# Approximate values from a learned model for real and hypothetical materials (not calculations)

We ran ML-r2SCAN+rVV10 with HSE06 band edges on a film of orthorhombic ZrSi(010) on rhombohedral MgCN2(01-12) (remark: this method failed a lab check) and found that its n-type barrier height is 2.49 eV.